These calculated values have been blurred a little, so none is exact

compound	symmetry	case	functional	result
w-aluminum nitride	-	Be–Hf complex (Be_Al–Hf_Al)	approximate HSE06	transition level above valence band (0/-1) 4.89 eV
wurtzite gallium nitride	P63mc	Mg–Zn complex (Mg_Ga–Zn_Ga)	approximate HSE06	transition level above valence band (0/-1) -0.07 eV
alpha-Al2O3	R-3c	N on O's site	approximate HSE06	transition level above valence band (+1/0) 1.36 eV
baddeleyite-type hafnium oxide	-	C–vacancy complex (C_O–V_O)	approximate HSE06	transition level above valence band (-1/-2) 4.5 eV